# Predictions of a model fitted to DFT for possibly hypothetical materials

| formula | space group | system | method | remark | result |
|---|---|---|---|---|---|
| ZrC/AlGaN2(10-10) interface | - | - | ML-DFT-r2SCAN | - | interfacial energy per unit area (γ_int) 1.4 J m-2 |
| orthorhombic Sr2NbN3 | Cmce | substitutional Tl impurity at the Sr site | ML-r2SCAN with HSE06 band edges | further charges may be stable | (−1/0) thermodynamic transition level above the valence band edge 1.2 eV |
| tetragonal LiCuInGaTe4 | I-4 | Ga on the In site, at the defect's most favorable μ limit | ML-r2SCAN+rVV10 with HSE06 band edges | further charges may be stable | formation energy ΔE_f with the Fermi level at the center of the bandgap 0.0 eV |
| tetragonal LaCoP2 | P4/nmm | neutral Co vacancy, in the cobalt-rich limit | ML-DFT-r2SCAN | - | formation enthalpy 1.2 eV |
| In0.75Al0.25As0.75P0.25/InP heterostructure (substrate: InP(001)) | - | - | ML-HSE06 with spin–orbit coupling | this method failed a lab check | conduction band offset ΔE_c (positive if lower in the first layer) 0.0 eV |
| cubic ScNi4Ge | F-43m | (111) surface | ML-RPBE | - | ΔE_H (RPBE) -0.6 eV |
| amorphous Al2O3 on Ga2AsSb | - | - | ML-r2SCAN with hybrid band edges | a learned potential made the glass; this method failed a lab check | conduction band discontinuity (insulator minus the semiconductor) 2.6 eV |
| tetragonal MgAl2Te4 | P4/nbm | - | ML-r2SCAN and r2SCAN+rVV10 | - | static dielectric constant ε_0 9 |
| orthorhombic CsY3O5 | Pnma | - | ML-DFT-r2SCAN | - | Tr(κ_L)/3 of the isotopically pure material at 300 K (BTE, r2SCAN functional) 3.0 W m⁻¹ K⁻¹ |
| trigonal LiMnCrO4 | P3121 | - | ML-r2SCAN+U and HSE06 | - | static dielectric constant ε_0 11 |
| amorphous Sb63Y27Ta10 oxynitride with 29% N | - | - | ML-DFT-r2SCAN | a learned potential made the glass | estimated electronic band gap taking tail states into account 2.3 eV |
| amorphous La52Ti25Nb23 oxide | - | - | ML-r2SCAN+rVV10 | a learned potential made the glass | ρ 5.5 g/cc |
| a-Al0.8Nd0.2O1.29N0.14/4H-SiC interface | - | - | ML-r2SCAN with hybrid band edges | a learned potential made the glass; this method failed a lab check; 4f levels left out | conduction band discontinuity (insulator minus the semiconductor) 0.9 eV |
| monoclinic niobium trisulfide (NbS3) | P21/c | substitutional Cl impurity at the S site | ML-DFT-HSE06 | further charges may be stable | (−1/0) thermodynamic transition level above the valence band edge 0.7 eV |
| rhombohedral SrC2S2N2 | R3c | (01-12) surface, from the bulk band edges | ML-DFT-HSE06 | - | VBM depth below vacuum 7.1 eV |
| orthorhombic NaV3O7 | Pmn21 | (100) surface, from the bulk band edges | ML-r2SCAN+U | - | VBM depth below vacuum 5.6 eV |
| tetragonal ZnFePt8 | P42/nmc | - | ML-DFT-r2SCAN | without LO-TO splitting | top zone-centre optical mode 220 cm^-1 |
| Fm-3m PbF2(110) on I-42d CdSnP2(110) | - | - | ML-r2SCAN+rVV10 with HSE06 band edges | - | valence band offset ΔE_v (positive if lower in the substrate) -2.7 eV |
| rhombohedral Ba4Mg4MoW3O20 | R3m | (0001) surface | ML-DFT-r2SCAN | - | surface energy σ 0.8 J m-2 |
| YBi3(AsO4)4 | P-4 | - | ML-HSEsol | - | formation energy from the elements -1.6 eV/atom |
| CuInTe2S6 (2L) | - | - | ML-r2SCAN+rVV10 | this method failed a lab check | work of separation 0.39 J m-2 |
| rhombohedral Ca10P2S7 | R-3 | (0001) surface | ML-DFT-r2SCAN | - | VBM depth below vacuum 3.3 eV |
| In0.5625Al0.4375As0.75P0.25/AlGaSb (Al fraction 0.25) heterostructure (substrate: InAs(110)) | - | - | ML-HSE06 with spin–orbit coupling | this method failed a lab check | conduction band offset ΔE_c (positive if lower in the first layer) 0.7 eV |
| InSb/In0.125Al0.875As0.125P0.0625Sb0.8125 heterostructure (substrate: GaSb(001)) | - | - | ML-HSE06 with spin–orbit coupling | this method failed a lab check | conduction band offset ΔE_c (positive if lower in the first layer) 0.6 eV |